| formula | space group | case | method | remark | result |
|---|---|---|---|---|---|
| Ag3TaS4 | P-43m | Au on S's site, in the growth that favours it most | ML-r2SCAN+rVV10 with HSE06 band edges | further charges may be stable | E_form (EF at midgap) 2.41 eV |
| NdNi₂Al₅ (010) surface | Immm | - | ML-DFT-PBEsol | - | γ_surf 1.67 J m⁻² |
| MgZn3Se4 | P-43m | Al on Mg's site, in the growth that favours it most | ML-r2SCAN with HSE06 band edges | further charges may be stable | E_form (EF at midgap) -0.51 eV |
| CaY₃CuNi₃GaSi₃ | P6₃/mmc | - | ML-DFT-r2SCAN | - | compression modulus 92 GPa |
| K₂TiSe₃ | C2/c | - | ML-r2SCAN+rVV10 | - | estimated band-gap energy 1.07 eV |
| C10H4O9Sr2 | C2/c | - | ML-r2SCAN+rVV10 | - | electron effective mass m* 5.4 m_0 |
| grossular garnet Ca₃Al₂Si₃O₁₂ | - | Mg_Al | ML-DFT-HSE06 | further charges may be stable | acceptor level (−/0) above Ev 0.71 eV |
| ZrAg₄ (110) surface | Imma | - | ML-DFT-r2SCAN | - | E_vac − EF 4.27 eV |
| Tm₂B₃N (131) surface | Cmcm | - | ML-DFT-r2SCAN | - | γ_surf 1.83 J m⁻² |
| Rb₂GeOSe₂ | C2/m | - | ML-r2SCAN+rVV10 | - | compression modulus 18.9 GPa |
| ZrNi₃/β-Ga₂O₃(100) contact | - | - | ML-DFT-r2SCAN | - | interface energy E_int -1.00 J m⁻² |
| fcc gallium | - | isolated Ti solute atom | ML-DFT-r2SCAN | - | enthalpy of solution from the pure element -1.07 eV |